ML-r²SCAN gives La6Ni3Pd12Au2 in R-3m, no. 166 a mean interband ε2 from 800 to 2500 nm of 40.4.
ML-r²SCAN gives LaZr2F11 in Ibam (at 300 K) a median free path (heat carriers) of 1.70 nm.
ML-r²SCAN predicts that AgB3H2N2O2 in C2/m, no. 12 has a cohesive energy of 5.34 eV/atom.
ML-r²SCAN predicts that YGeAlO5 in P31, no. 144 has a longitudinal sound speed of 7.08 km/s.
ML-r²SCAN gives terbium vanadate in I41/amd, no. 141 a Young's modulus of 140 GPa.
ML-r²SCAN predicts that MnY2ZrN4 in Cmm2, no. 35 has a resistivity times mean free path of 124 ×10⁻¹⁶ Ω m².
ML-r²SCAN gives LaYAl3 in Cmcm, no. 63 an elastic constant (C44) of 47.8 GPa.
ML-r²SCAN gives La3Ni2Sn7 in Cmmm, no. 65 a states at Fermi level of 0.377 per eV per atom.
ML-r2SCAN+rVV10 gives WO3(001) on a CaP(10-10) substrate a shortest distance across of 2.21 Å.
ML-r²SCAN predicts that CrPdIn in P63/mmc has a width of hyperbolic range of 0.000 eV.
ML-r²SCAN predicts that In8HgB2Pd4 in R3 has a plasmonic quality −ε1/ε2 at 633 nm of 0.48.
ML-r²SCAN gives SrCa2Ag6 in P6/mmm a daylight through a 10 nm film of 40.9 %.